Surrogate-model predictions

With estimated r2SCAN+rVV10, we obtain for Cmc21 K2Se3(010) on Fm-3m BaSe(100) an interfacial work of separation of 0.38 J/m2.

Calculations on a VFeSb(110)/BiInO3(010) stack with estimated r2SCAN+rVV10 yield an interfacial work of separation of 2.58 J/m2.

Calculations on I41/amd YSi2(001) on P63/mmc Os(0001) with estimated r2SCAN+rVV10 yield an interfacial work of separation of 4.13 J/m2.

With estimated r2SCAN+rVV10, we obtain for a FeNi3(111)/NbB2(10-11) stack an interfacial work of separation of 4.18 J/m2.

With estimated r2SCAN+rVV10, we obtain for a Cr5B3(112)/TiAl3(001) stack an interfacial work of separation of 4.38 J/m2.

With estimated r2SCAN+rVV10, we obtain for a LaGa2(10-12)/TaB2(10-11) stack an interfacial work of separation of 2 J/m2.

With estimated r2SCAN+rVV10, we obtain for a TaN(11-20) [P-6m2]/Al(111) stack an interfacial work of separation of 3.33 J/m2.

Calculations on Fd-3m C(100) on P-4m2 AlInP2(001) [zincblende (100)] with estimated r2SCAN+rVV10 yield an interfacial work of separation of 2.89 J/m2.

With estimated r2SCAN+rVV10, we obtain for P63/mmc Ru(10-10) on I-42d ZnGeP2(100) (remark: this method failed a lab check: work of separation) an interfacial work of separation of 3.03 J/m2.

With estimated r2SCAN+rVV10, we obtain for a TaP(001)/Sn(101) stack an interfacial work of separation of 3.47 J/m2.

With estimated r2SCAN+rVV10, we obtain for a LiPb(11-20)/SmRh(111) stack an interfacial work of separation of 1.91 J/m2.

With estimated r2SCAN+rVV10, we obtain for P-3m1 Ta2C(0001) on Fddd RuAl2(001) (remark: this method failed a lab check: work of separation) an interfacial work of separation of 4.64 J/m2.